Machine-learning estimates, not calculations

| formula | symmetry | system | method | result |
|---|---|---|---|---|
| Hf0.5Zr0.5O2 in hafnia's polar orthorhombic form, with Hf and Zr in alternate (001) planes | - | P_Hf-Re_Zr complex | ML-HSE06 | reaction energy gain for P_Hf(-1) + Re_Zr(-2) → P_Hf–Re_Zr(-3) 0.3 eV |
| bixbyite In2O3 | - | sodium replacing an indium atom next to zirconium substituting for indium | ML-predicted HSE06 | binding energy (positive if they attract) (Na_In(0) + Zr_In(+1) → Na_In–Zr_In(+1)) 0.32 eV |
| sphalerite ZnSe | - | nearest-neighbour configuration of Hf on the Zn sublattice and La at a site normally held by Zn | ML-HSE06 | binding energy associated with Hf_Zn(+1) + La_Zn(+1) → Hf_Zn–La_Zn(+2) -0.19 eV |
| wurtzite AlN | - | nearest-neighbor pair of a Ta_Al substitution and substitutional Li on the Al sublattice | ML-estimated HSE06 | binding energy for Li_Al(-1) + Ta_Al(+2) → Li_Al–Ta_Al(+1) 1.43 eV |
| zinc-blende AlAs | - | Mo in place of one Al atom next to P in place of one Al atom | surrogate HSE06 | pair binding energy (Mo_Al(+1) + P_Al(+1) → Mo_Al–P_Al(+2)) 0.16 eV |
| zinc-blende GaAs | F-43m | complex of Ti occupying one Ga site and one O atom in place of a host As atom at nearest-neighbour separation | ML-HSE06 | binding energy of the pair in charge state +1 0.53 eV |
| zinc-blende InP | - | Zn on In's site next to interstitial Cr | ML-estimated HSE06 | binding energy for Zn_In(-1) + Cr_i(+2) → Zn_In–Cr_i(+1) 0.98 eV |
| sapphire (Al2O3) | - | Cl on O's site next to interstitial Mn | ML-HSE06 | complex binding energy for total charge -2 0.65 eV |
| zinc-blende ZnS | - | C at a S site beside Al on the Zn site | ML-HSE06 | binding energy (positive if they attract) (Al_Zn(+1) + C_S(-2) → Al_Zn–C_S(-1)) 1.51 eV |
| diamond-cubic Ge | Fd-3m | Te at a site normally held by Ge next to S at a site normally held by Ge | surrogate HSE06 | binding energy of the pair in charge state 0 1.67 eV |
| bulk 2H-MoS2 | - | complex of an oxygen atom occupying a sulfur site and an extra, interstitial oxygen atom | estimated HSE06 | complex binding energy, O_S(0) + O_i(0) → O_S–O_i(0) 0.44 eV |
| hexagonal GaN | - | Ge at a site normally held by Ga and one Cu atom in an interstitial position on neighbouring sites | ML-estimated HSE06 | stabilization energy of the pair in Ge_Ga(+1) + Cu_i(-1) → Ge_Ga–Cu_i(0) 0.78 eV |
| polar orthorhombic HfO2 | - | La on Hf's site next to Re on Hf's site | surrogate HSE06 | binding energy of the complex formed via La_Hf(-1) + Re_Hf(+2) → La_Hf–Re_Hf(+1) 0.55 eV |
| C | Fd-3m | Ag in place of one C atom paired with Cu at a C site | surrogate HSE06 | energy released by the reaction Ag_C(0) + Cu_C(0) → Ag_C–Cu_C(0) 6.42 eV |
| hafnon (HfSiO4) | - | nearest-neighbor pair of C at an O site and a Be atom occupying a Hf site | ML-predicted HSE06 | binding energy (positive if they attract) (Be_Hf(-1) + C_O(+6) → Be_Hf–C_O(+5)) 4.4 eV |
| MgO | Fm-3m | F_O substitution beside Ca on the Mg site | surrogate HSE06 | binding energy (positive if they attract) (Fermi level at the conduction band's bottom) 0.23 eV |